We note that Fe$_2$MoSi$_4$ has an ML-estimated Young's modulus of 304 GPa.